The ML-estimated refractive index associated with Zn3GaP3 is 3.4.
entry: FeH4(BrO)2 (C2/m) | ML-estimated index of refraction | 1.74
At ambient conditions the ML-estimated refractive index of Mn2SnCl6 is 1.9.